Estimated by a model fitted to DFT

Within ML-DFT-HSE06, the (O_Hf + Mg_Hf) complex in monoclinic HfO2 is found to have a complex binding energy (neutral pair from neutral constituents, energy released on pairing) of 1.48 eV.
Within ML-predicted DFT-HSE06, Ga on In's site next to Y on In's site in bixbyite In2O3 (Ia-3) is found to have a complex binding energy (neutral pair from neutral constituents, energy released on pairing) of 0.04 eV.
Within ML-predicted DFT-HSE06, Ca on Ga's site next to F on P's site in zinc-blende GaP (F-43m) is found to have a complex binding energy (Ca_Ga⁻ + F_P⁰ → (Ca_Ga-F_P)⁻, energy released on pairing) of 1.36 eV.
H migration by the vacancy mechanism in SiC (P63mc) (4H, on Si's site, paired with a vacancy of Si, charge -2) was studied in estimated DFT-r2SCAN, where its migration barrier equals 4.29 eV.
The (Zn_Zr + I_O) complex in m-ZrO2 was studied in ML-estimated DFT-HSE06, where its complex binding energy (I_O⁰ + Zn_Zr²⁻ → (I_O-Zn_Zr)²⁻, energy released on pairing) equals 1.56 eV.
Within surrogate DFT-HSE06, the (Sr_B + Si_As) complex in c-BAs (remark: shallow levels aren't counted) is found to have an E(-/2-) - E_VBM of 1.7 eV.
The (Cr_i + Be_i) complex in wurtzite ZnO (P63mc) was studied in ML-predicted DFT-HSE06, where its complex binding energy (neutral pair from neutral constituents, energy released on pairing) equals 0.53 eV.
Within estimated DFT-r2SCAN, interstitial Ta diffusion in corundum Al2O3 (triply positive) is found to have a migration barrier of 3.43 eV.
The (Mn_i + H_i) complex in diamond cubic Si was studied in ML-DFT-HSE06, where its complex binding energy (H_i⁰ + Mn_i⁺ → (H_i-Mn_i)⁺, energy released on pairing) equals 1.93 eV.
The (Ti_Hf + Ca_Zr) complex in ZrHfO4 (Pc) (alloy in an ordered configuration) was studied in estimated DFT-HSE06 (remark: shallow levels aren't counted), where its E(0/2-) - E_VBM equals 1.25 eV.
S on O's site next to interstitial Co in MgO (Fm-3m) was studied in estimated DFT-HSE06, where its complex binding energy (neutral pair from neutral constituents, energy released on pairing) equals 0.35 eV.
Interstitial Si diffusion in zinc blende ZnS (doubly negative) was studied in estimated DFT-HSE06, where its migration barrier equals 1.01 eV.
C on O's site next to interstitial Cu in rutile GeO2 (P42/mnm) was studied in ML-predicted DFT-HSE06, where its complex binding energy (EF at midgap, energy released on pairing) equals 1.45 eV.
The (Nb_Al + Ba_Al) complex in 2H-AlN was studied in estimated DFT-HSE06 (remark: shallow levels aren't counted), where its E(3+/2+) - E_VBM equals 0.17 eV.
The (Ta_Sn + Fe_Sn) complex in α-SnO (P4/nmm) was studied in ML-estimated DFT-HSE06 (remark: shallow levels aren't counted), where its E_CBM - E(2+/+) equals 0.48 eV.
Within ML-estimated DFT-HSE06, the (P_Ga + K_Ga) complex in CuAu-I ordered GaInAs2 (alloy in an ordered configuration) (remark: shallow levels aren't counted) is found to have an E(+/0) - E_VBM of 0.02 eV.
In migration by the vacancy mechanism in Ta (Im-3m) (bcc, on Ta's site, paired with a vacancy of Ta) was studied in surrogate DFT-r2SCAN, where its migration barrier equals 0.95 eV.
Within ML-estimated DFT-HSE06, the (S_O + Li_Zn) complex in ZnGaInO4 (P2/m) (alloy in an ordered configuration) (remark: shallow levels aren't counted) is found to have an E(4+/3+) - E_VBM of 0.35 eV.
K migration by the interstitial mechanism in Ge (Fd-3m) (diamond-cubic, charge +1) was studied in ML-predicted DFT-r2SCAN, where its migration barrier equals 1.33 eV.
The (Na_i + v_S) complex in 2H-WS2 (P63/mmc) was studied in surrogate DFT-HSE06, where its complex binding energy (v_S⁻ + Na_i⁺ + e⁻ → (v_S-Na_i)⁻, energy released on pairing) equals 0.9 eV.
Within ML-DFT-HSE06, C on O's site next to a vacancy of Si in alpha-quartz SiO2 (P3221) is found to have a complex binding energy (C_O⁰ + v_Si²⁻ → (C_O-v_Si)²⁻, energy released on pairing) of 5.29 eV.
Within ML-DFT-HSE06, the (Na_Si + Be_Si) complex in β-Si3N4 (P63/m) (remark: shallow levels aren't counted) is found to have an E_CBM - E(2-/3-) of 3.37 eV.
Within ML-predicted DFT-HSE06, the (v_N + In_Ga) complex in wurtzite GaN (P63mc) (remark: shallow levels aren't counted) is found to have an E(2+/+) - E_VBM of 0.21 eV.
Within estimated DFT-HSE06, B on Zr's site next to Zn on Si's site in ZrSiO4 (I41/amd) is found to have a complex binding energy (B_Zr⁻ + Zn_Si⁰ → (B_Zr-Zn_Si)⁻, energy released on pairing) of 1.45 eV.